Machine-learning estimates, not calculations

| crystal | symmetry | case | method | migration barrier [eV] |
|---|---|---|---|---|
| SiC | F-43m | Sc substituting Si and migrating via a Si vacancy, q = +1, 3C | estimated r2SCAN | 6.07 |